Estimates, from a fitted model

For each compound: ML-estimated Young modulus [GPa]; ML-estimated compression modulus [GPa]
AlYb: 79 52
Cu2Ga0.29Ge0.71Se3: 64 60
TiCoAs: 240 170
Nb2.82Mn0.18: 90 180
Pd7Tl3Li3: 80 100
YI3O6 (P2/c, no. 13): 60 47
Hf0.8Nb0.2C0.967 (Fm-3m, no. 225): 470 250
Cu3YSr2O7: 170 120
Lu2Yb2Y2Si6O21: 190 150
FeCaSi: 110 64
Ta0.264Au0.066Zn0.22Al0.45: 210 140
CeGaSi0.51Ge0.49: 130 80
MoNbMg (Im-3m, no. 229): 150 130
NbHfSi2: 270 170
GaCo3O (Pm-3m): 210 190
V0.86Nb0.14C: 470 290